Calculated results with some random noise added

Task: estimate the approximate HSE06 result for a complex of substitutional scandium on the hafnium sublattice and the oxygen vacancy in monoclinic HfO2 (space group P21/c).
Answer: binding energy (positive if they attract) (Sc_Hf(-1) + v_O(-1) → Sc_Hf–v_O(-2)) -0.57 eV